{"formula": "a-Zr₀.₈Pr₀.₂O₁.₃₈N₀.₃₅/GaN heterojunction", "xc": "ML-r2SCAN with hybrid band edges", "remark": "a learned potential made the glass; this method failed a lab check; 4f levels left out", "conduction band offset (barrier for electrons) [eV]": 1.02}
{"formula": "amorphous ErScO3 on InGaSb2", "xc": "ML-r2SCAN with hybrid band edges", "remark": "a learned potential made the glass; this method failed a lab check; 4f levels left out", "conduction band offset (barrier for electrons) [eV]": 2.91}
{"formula": "a-Si₀.₉Al₀.₁O₁.₉₅/SiGe heterojunction", "xc": "ML-r2SCAN with hybrid band edges", "remark": "a learned potential made the glass; this method failed a lab check", "conduction band offset (barrier for electrons) [eV]": 3.57}
{"formula": "a-Ca₀.₈Al₀.₂O₁.₁/SiGe₃ heterojunction", "xc": "ML-r2SCAN with hybrid band edges", "remark": "a learned potential made the glass; this method failed a lab check", "conduction band offset (barrier for electrons) [eV]": 2.07}
{"formula": "a-Ta₀.₉Sc₀.₁O₂.₄/4H-SiC heterojunction", "xc": "ML-r2SCAN with hybrid band edges", "remark": "a learned potential made the glass; this method failed a lab check", "conduction band offset (barrier for electrons) [eV]": 0.37}
{"formula": "a-Pa₂O₅/4H-SiC heterojunction", "xc": "ML-r2SCAN with hybrid band edges", "remark": "a learned potential made the glass; this method failed a lab check", "conduction band offset (barrier for electrons) [eV]": 0.08}
{"formula": "a-Zn₀.₈Ba₀.₂O/GaN heterojunction", "xc": "ML-r2SCAN with hybrid band edges", "remark": "a learned potential made the glass; this method failed a lab check", "conduction band offset (barrier for electrons) [eV]": -0.11}
{"formula": "a-Ta₀.₆Al₀.₄O₁.₈N₀.₂/4H-SiC heterojunction", "xc": "ML-r2SCAN with hybrid band edges", "remark": "a learned potential made the glass; this method failed a lab check", "conduction band offset (barrier for electrons) [eV]": 0.26}
{"formula": "amorphous Ge0.7Zr0.3O1.3 on InP", "xc": "ML-r2SCAN with hybrid band edges", "remark": "a learned potential made the glass; this method failed a lab check", "conduction band offset (barrier for electrons) [eV]": 1.88}
{"formula": "a-La₂O₃/SiGe heterojunction", "xc": "ML-r2SCAN with hybrid band edges", "remark": "a learned potential made the glass; this method failed a lab check", "conduction band offset (barrier for electrons) [eV]": 2.15}
{"formula": "a-Ca₀.₆Hf₀.₄O₁.₄/1L-WSe₂ heterojunction", "xc": "ML-r2SCAN with hybrid band edges", "remark": "a learned potential made the glass; this method failed a lab check", "conduction band offset (barrier for electrons) [eV]": 2.76}
{"formula": "a-TmO₁.₀₉N₀.₂₇/SiGe₃ heterojunction", "xc": "ML-r2SCAN with hybrid band edges", "remark": "a learned potential made the glass; this method failed a lab check; 4f levels left out", "conduction band offset (barrier for electrons) [eV]": 1.91}
{"formula": "a-Ti₀.₉Tb₀.₁O₁.₉₅/GaN heterojunction", "xc": "ML-r2SCAN with hybrid band edges", "remark": "a learned potential made the glass; this method failed a lab check; 4f levels left out", "conduction band offset (barrier for electrons) [eV]": 0.66}
{"formula": "a-Ta₀.₆Al₀.₄O₂.₁/Ge heterojunction", "xc": "ML-r2SCAN with hybrid band edges", "remark": "a learned potential made the glass; this method failed a lab check", "conduction band offset (barrier for electrons) [eV]": 2.06}
{"formula": "a-Mg₀.₅Hf₀.₅O₀.₉₁N₀.₃₉/Si heterojunction", "xc": "ML-r2SCAN with hybrid band edges", "remark": "a learned potential made the glass; this method failed a lab check", "conduction band offset (barrier for electrons) [eV]": 1.21}
{"formula": "a-Sr₀.₆Si₀.₄O₁.₀₂N₀.₂₅/GaN heterojunction", "xc": "ML-r2SCAN with hybrid band edges", "remark": "a learned potential made the glass; this method failed a lab check", "conduction band offset (barrier for electrons) [eV]": 1.79}
{"formula": "a-Zn₀.₇Zr₀.₃O₁.₃/GaN heterojunction", "xc": "ML-r2SCAN with hybrid band edges", "remark": "a learned potential made the glass; this method failed a lab check", "conduction band offset (barrier for electrons) [eV]": 0.32}
{"formula": "a-Al₀.₈Zr₀.₂O₁.₆/GaAs heterojunction", "xc": "ML-r2SCAN with hybrid band edges", "remark": "a learned potential made the glass; this method failed a lab check", "conduction band offset (barrier for electrons) [eV]": 2.27}
{"formula": "amorphous As2O5 on GaN", "xc": "ML-r2SCAN with hybrid band edges", "remark": "a learned potential made the glass; this method failed a lab check", "conduction band offset (barrier for electrons) [eV]": 1.28}
{"formula": "a-Y₀.₇Ti₀.₃O₁.₄₁N₀.₁₆/4H-SiC heterojunction", "xc": "ML-r2SCAN with hybrid band edges", "remark": "a learned potential made the glass; this method failed a lab check", "conduction band offset (barrier for electrons) [eV]": -0.12}
{"formula": "a-Y₀.₆Al₀.₄O₁.₀₉N₀.₂₇/SiGe₃ heterojunction", "xc": "ML-r2SCAN with hybrid band edges", "remark": "a learned potential made the glass; this method failed a lab check", "conduction band offset (barrier for electrons) [eV]": 2.04}
{"formula": "amorphous Ho0.8Mg0.2O1.4 on monolayer MoSe2", "xc": "ML-r2SCAN with hybrid band edges", "remark": "a learned potential made the glass; this method failed a lab check; 4f levels left out", "conduction band offset (barrier for electrons) [eV]": 2.89}
{"formula": "a-BeZrO₃/1L-MoS₂ heterojunction", "xc": "ML-r2SCAN with hybrid band edges", "remark": "a learned potential made the glass; this method failed a lab check", "conduction band offset (barrier for electrons) [eV]": 2.44}
{"formula": "a-TiO₁.₂₂N₀.₅₂/1L-WS₂ heterojunction", "xc": "ML-r2SCAN with hybrid band edges", "remark": "a learned potential made the glass; this method failed a lab check", "conduction band offset (barrier for electrons) [eV]": -0.04}